## Ru9Si in P4/mmm, (203) surface plane
ML-r2SCAN results
specific surface energy: 2.6 J m-2

## Dy2CuPm8O16 in P21/c, Cu and Dy on each other's sites, charge: 0
ML-r2SCAN results
site-exchange energy for two neighboring atoms: 1.3 eV

## amorphous Zr0.8Ga0.2O1.9 on monolayer WSe2
ML-r2SCAN with hybrid band edges results
remark: a learned potential made the glass; this method failed a lab check
conduction band offset (barrier for electrons): 1.0 eV

## CuInNaF6 in P21/c
ML-HSE06 results
predicted band-gap energy: 4.7 eV

## amorphous indium-arsenic-selenium (10 at.% In, 31 at.% As and 59 at.% Se)
ML-r2SCAN results
remark: a learned potential made the glass
dielectric constant κ (static): 14

## amorphous germanium-tellurium-selenium (21 at.% Ge, 33 at.% Te and 46 at.% Se)
ML-r2SCAN+rVV10 results
remark: a learned potential made the glass
energy of formation ΔEf: -0.1 eV atom⁻¹

## crystalline Mo3Pd on top of a-ZrO2, with 4.5 O/nm² at the interface
ML-r2SCAN results
remark: a learned potential made the glass; this method failed a lab check
effective workfunction Φ_eff: 4.4 eV

## amorphous arsenic-tellurium-selenium (30 at.% As, 22 at.% Te and 48 at.% Se)
ML-r2SCAN results
remark: a learned potential made the glass
dielectric constant κ (static): 16

## amorphous gallium-tellurium-selenium (14 at.% Ga, 45 at.% Te and 41 at.% Se)
ML-r2SCAN with HSE06's shift results
remark: a learned potential made the glass; this method failed a lab check
predicted Tauc-plot optical bandgap: 0.7 eV

## SnNiLa3 in Pnma, (301) surface plane
ML-r2SCAN+rVV10 results
work function φ: 3.0 eV

## Bi3USr3I2O6 in F-43m
ML-HSE06 results
predicted band-gap energy: 0.3 eV

## a-Ti-La-Al-Si-O (cation ratio Ti:La:Al:Si = 40:32:15:13)
ML-r2SCAN+rVV10 results
remark: a learned potential made the glass
mass per unit volume: 4.6 g/cm3

## Hf2Zn in I-4m2
ML-r2SCAN results
shear modulus of elasticity: 54 GPa

## a-ErLaO3/GaN gate stack
ML-r2SCAN with hybrid band edges results
remark: a learned potential made the glass; this method failed a lab check; 4f levels left out
conduction band offset (barrier for electrons): 1.6 eV

## Ba4SrSi4N8F2 in P21/c, fluorine diffusion via vacancies, ion charge: -1, path: the easiest
ML-r2SCAN on a learned potential's paths results
activation barrier for hopping: 1.6 eV

## Ag on a GaN(000-1) substrate
ML-r2SCAN results
interface energy per unit area: 1.7 J m-2

## ZrNi3 on a Cd2SeTe(001) substrate
ML-r2SCAN results
interface energy per unit area: 0.7 J m-2

## interface of InGaSb (31.25% In) with InGaAs (25% In) grown on GaSb(110)
ML-HSE06 + spin-orbit coupling results
remark: this method failed a lab check
band offset CBM(In0.25Ga0.75As) − CBM(In0.3125Ga0.6875Sb): -0.9 eV

## BaZr2SnS6 in Pmn21
ML-HSEsol results
remark: without LO-TO splitting
top zone-centre optical mode: 384 cm-1

## ordered SiTe0.5Se1.5 in Cm
ML-HSE06 results
high-frequency dielectric constant: 5.0

## ScH2 on an InGaAs2(001) substrate
ML-r2SCAN with HSE06 band edges results
remark: this method failed a lab check
Ec − EF at the interface: -0.3 eV

## Ni4FeAsTe2 in Pc
ML-r2SCAN results
Drude plasma energy ħΩ_p: 2.6 eV

## BaZn3Mn4O12 in Fd-3m
ML-HSE06, on the structure from r2SCAN results
high-frequency dielectric constant: 5.9

## Sc2TeO6 in P321
ML-r2SCAN results
hole effective mass: 9 m₀

## interface of CdSTe (43.75% Te) with InAlAs (37.5% In) grown on GaAs0.625Sb0.375(110)
ML-HSE06 + spin-orbit coupling results
remark: this method failed a lab check
band offset CBM(In0.375Al0.625As) − CBM(CdS0.5625Te0.4375): 0.5 eV

## CdKPO4 in Cmcm, potassium-on-phosphorus antisite defect (K_P)
ML-DD-RSH-CAM results
remark: further charges may be stable
(+1/0) defect level above the top of the valence band: 2.6 eV

## Al2InAs3 in Cmc21, (310) surface plane
ML-r2SCAN+rVV10 results
specific surface energy: 0.8 J m-2

## SnGaCa2N3 in P21/c, calcium-on-tin antisite defect (Ca_Sn)
ML-HSE06 results
remark: further charges may be stable
(+1/0) defect level above the top of the valence band: 0.2 eV

## Cr2Si in I4/mcm, (101) surface plane
ML-PBEsol results
work function φ: 4.4 eV

## RhSn on a SiGe(110) substrate
ML-r2SCAN results
interface energy per unit area: 0.4 J m-2

## Zr6ErGeS11 in P1, (101) surface plane
ML-r2SCAN results
work function φ: 4.3 eV

## VPt2 on a Ge(100) substrate
ML-r2SCAN with HSE06 band edges results
remark: this method failed a lab check
Ec − EF at the interface: 0.7 eV